Surrogate-model predictions for materials that may not exist (not first-principles results).

Q: What does ML-r2SCAN+rVV10 give for the rhombohedral antimony telluride (0001)/rhombohedral chromium germanium telluride (0001) interface (remark: this method failed a lab check)?
A: The work of separation is 0.29 J/m².

Task: estimate the ML-DFT-r2SCAN result for Sc9Sb3Se8S3O [Immm].
Answer: estimated band gap 0.00 eV

Task: estimate the ML model of a dielectric-dependent hybrid with spin–orbit coupling result for LaAlO3/YAlO3 on LaGaO3(001) (remark: this method failed a lab check).
Answer: electron barrier from the first layer into the second 1.43 eV

Task: estimate the ML-DFT-r2SCAN result for a neutral N vacancy in Mo4Ni2N [Fd-3m] (N-rich).
Answer: defect formation energy 2.36 eV

Q: What does ML-r2SCAN+rVV10 give for a-O78N16As6 (density 2.820 g/cm³) (remark: a learned potential made the glass)?
A: The formation energy is -0.46 eV/atom.

Q: What does ML-r2SCAN+U give for As6CoFe3Ni2O24 [No. 146]?
A: The bulk modulus is 123 GPa.

Task: estimate the ML-DFT-r2SCAN result for ZrRh3 on GaN(0001).
Answer: interface energy 1.26 J/m²

Q: What does ML-r2SCAN+rVV10 with HSE06 band edges give for the interface between gold(001) and niobium pentoxide (100) (B-type pentoxide structure)?
A: The electron barrier is 0.42 eV.

Q: What does ML-DFT-r2SCAN give for the Ni host with F solute at T = 550 K?
A: The free energy of segregation to grain boundaries is -1.46 eV.

Task: estimate the ML-r2SCAN on a learned potential's paths result for Vac_Mg migration in magnesium selenide (MgSe) [No. 216] (ion charge: 2, path: the easiest).
Answer: migration barrier 0.77 eV

Task: estimate the ML-HSE06+D3 result for BaPb7Ti12Se32 [Cm].
Answer: estimated band gap 0.73 eV

Task: estimate the ML-r2SCAN+rVV10 with HSE06 band edges result for single-layer arsenene in contact with zirconium nitride (100) (remark: this method failed a lab check).
Answer: electron barrier 0.31 eV

Q: What does ML-DFT-r2SCAN give for a-Si0.72Al0.28O1.218N0.428 (remark: a learned potential made the glass)?
A: The formation energy is -2.39 eV/atom.

Q: What does ML-r2SCAN with HSE06 band edges give for O vacancy in Sr4Ti3SnO12 [P-1] (remark: further charges may be stable)?
A: The transition level above valence band (+1/0) is 3.45 eV.

Task: estimate the ML-DFT-PBEsol result for the N6Nb5(10-11) surface [No. 193].
Answer: surface energy 2.31 J/m2

Q: What does ML-DFT-r2SCAN give for Mn3Ca/alumina (remark: a learned potential made the glass; this method failed a lab check)?
A: The effective work function is 3.28 eV.